Approximate values from a learned model for possibly hypothetical materials (not simulated directly).

Task: estimate the ML-r2SCAN meta-GGA result for the (101) facet of PrCrNi2As4N2 in I4/mmm, #139.
Answer: work function 4.21 eV

Q: What does ML-RPBE give for the (121) facet of V5Se4 in I4/m, #87?
A: The adsorption energy of H by RPBE is 0.35 eV.

Task: estimate the ML-r2SCAN meta-GGA result for CaPt on a-HfO2 (remark: a learned potential made the glass; this method failed a lab check).
Answer: effective work function 3.39 eV

Q: What does ML-r2SCAN meta-GGA give for SrScHf2N4 in I4/mcm?
A: The shear modulus is 127 GPa.

Task: estimate the ML-r2SCAN meta-GGA result for W3Hf on amorphous Al2O3 (remark: a learned potential made the glass).
Answer: unrelaxed work of separation 3.10 J/m²

Q: What does ML-r2SCAN+rVV10 with HSE06 band edges give for a film of Au (110) on SrIn2P2 (0001) (remark: this method failed a lab check)?
A: The electron barrier is 0.97 eV.

Q: What does ML-r2SCAN+U on a learned potential's paths give for O vacancy diffusion in BO2 in P4_2/mnm, #136 (ion charge: -2, path: the easiest)?
A: The migration barrier is 1.15 eV.

Task: estimate the ML-GGA-PBEsol result for the (10-13) facet of Al4Mo3WC5 in P-3m1, #164.
Answer: surface energy 1.93 J/m²

Task: estimate the ML-r2SCAN with HSE06's shift result for amorphous Si44B43Al7Mo6 oxide (remark: a learned potential made the glass; this method failed a lab check).
Answer: estimated Tauc gap 5.10 eV

Q: What does ML-RPBE give for the (111) surface of Rh4Cu2Sc5 in I4/mmm?
A: The adsorption energy of O by RPBE is -2.01 eV.

Q: What does ML-r2SCAN+rVV10 give for In3Ge2O6 in C2/m, #12?
A: The formation energy is -1.52 eV per atom.

Task: estimate the ML-r2SCAN+rVV10 with HSE06 band edges result for the Rh (111)/TeO2 (101) (paratellurite structure) interface.
Answer: electron barrier 1.91 eV

Q: What does ML-r2SCAN meta-GGA give for GaSb (001) covered by Rh3Te2?
A: The interface energy is 0.17 J/m².

Task: estimate the ML-r2SCAN meta-GGA result for ThNi4Al in F-43m, #216.
Answer: shear modulus 46.6 GPa

Q: What does ML-r2SCAN meta-GGA give for NiSc on a-HfO2 (remark: a learned potential made the glass)?
A: The unrelaxed work of separation is 3.50 J/m².

Q: What does ML-HSE06 hybrid DFT give for the (112) facet of BeGe2P2 in P-4m2, #115 (from the bulk band edges)?
A: The ionization potential is 5.33 eV.